{"formula": "amorphous SiO₂–HfO₂ dielectric stack incorporating a layer of Ac–Nb–O with cation fractions of 75% Ac and 25% Nb", "xc": "ML-DFT-r2SCAN", "remark": "a learned potential made the glass; this method failed a lab check; the HfO2 is largely crystalline", "threshold voltage shift [V]": -0.502}
{"formula": "amorphous SiO2/HfO2 with an oxide layer of Ge", "xc": "ML-DFT-r2SCAN", "remark": "a learned potential made the glass; this method failed a lab check; the HfO2 is largely crystalline", "threshold voltage shift [V]": -0.060}
{"formula": "a-SiO₂/a-HfO₂ (Sr oxide layer)", "xc": "ML-DFT-r2SCAN", "remark": "a learned potential made the glass; this method failed a lab check; the HfO2 is largely crystalline", "threshold voltage shift [V]": -1.148}
{"formula": "amorphous SiO₂–HfO₂ dielectric stack incorporating a layer of Eu–Rb–O with cation fractions of 50% Eu and 50% Rb", "xc": "ML-DFT-r2SCAN", "remark": "a learned potential made the glass; this method failed a lab check; the HfO2 is largely crystalline", "threshold voltage shift [V]": -1.302}